Surrogate-model predictions

Ca(110) grown on CsF(100) | ML-predicted r2SCAN+rVV10 (remark: this method failed a lab check: work of separation) | work of separation 0.47 J/m²
Fe₂B(101) grown on PdGe(101) | ML-predicted r2SCAN+rVV10 | work of separation 3.09 J/m²
Cmcm ScSi(010) on Pnma Sr2Si(010) | ML-predicted r2SCAN+rVV10 (remark: this method failed a lab check: work of separation) | work of separation 1.18 J/m²
Pm-3m ScRh3(110) on R-3m RbNdS2(10-11) | ML-predicted r2SCAN+rVV10 (remark: this method failed a lab check: work of separation) | work of separation 1.2 J/m²
Ti₃InN(110) grown on MnSb(101̄0) | ML-predicted r2SCAN+rVV10 | work of separation 3.11 J/m²
W₂B(101) covered by TiAl(101) | ML-predicted r2SCAN+rVV10 (remark: this method has passed no lab check, and failed one on pairs that react) | work of separation 4.47 J/m²
AlInP₂(100) [zincblende (110)] grown on Tl₂PtCl₆(110) | ML-predicted r2SCAN+rVV10 | work of separation 0.56 J/m²
Mo₃Ge(111) grown on AlB₂(0001) | ML-predicted r2SCAN+rVV10 | work of separation 4.08 J/m²
Pt₃Si(101̄) grown on TaN(101̄0) [P6̄2m] | ML-predicted r2SCAN+rVV10 | work of separation 3.64 J/m²
Nb₃S₄(101̄0) grown on K₂SnCl₆(110) | ML-predicted r2SCAN+rVV10 (remark: this method failed a lab check: work of separation) | work of separation 1.26 J/m²
ScAl₃C₃(0001) grown on ScPO₄(100) | ML-predicted r2SCAN+rVV10 | work of separation 1.78 J/m²
WC(101̄1) grown on Pt₃Si(111̄) | ML-predicted r2SCAN+rVV10 | work of separation 4.3 J/m²
Ag₂F(011̄1) grown on LiAlGe(110) | ML-predicted r2SCAN+rVV10 (remark: this method failed a lab check: work of separation) | work of separation 1.95 J/m²
Mo₂N(001) grown on Ni₃Sn₄(001) | ML-predicted r2SCAN+rVV10 | work of separation 2.53 J/m²
Fm-3m Al(111) on Fd-3m Ti2C(111) | ML-predicted r2SCAN+rVV10 | work of separation 3.7 J/m²
Hf₂Ge(101) grown on TaC(100) | ML-predicted r2SCAN+rVV10 | work of separation 2.77 J/m²